This document contains no calculations or measurements, only machine-learned estimates of what each named method would give. Some random noise has been added.

For reference, the ML-estimated r2SCAN segregation energy (final minus initial energy as the dopant leaves the semiconductor interior for the best interface site) for Ga at a site normally held by Si at the buried interface of Tl-covered Si(001) (remark: an idealized interface) is about -1.2 eV.
Turning to a layer of Ag(111) on a substrate of Ta-ended ε-TaN-type TaN(0001) with 3.2e14 Mn atoms per square centimetre sandwiched between them (remark: this method has passed no lab check, and failed one on pairs that react), the ML-estimated r2SCAN+rVV10 relaxed separation work (lower of the values for leaving the impurity on the film or on the substrate) amounts to 3.4 J/m².
Q: What is the ML-estimated HSE06 attachment energy (one extra neutral interstitial joining a neutral cluster, positive if bound) for the complex formed when the Zn_i defect joins the Se4V complex in germanium? A: 1.3 eV.
Q: What is the ML-estimated HSE06 association energy (energy released on pairing, with all species neutral) for the nearest-neighbour configuration of a single C interstitial and the Bi_Ge substitutional defect in germanium? A: 0.63 eV.
Density functional theory with ML-estimated HSE06 puts the neutral-state binding energy for the Sc_Ge substitutional defect immediately neighbouring a single Ba atom replacing Ge in SiGe at about 1.6 eV.
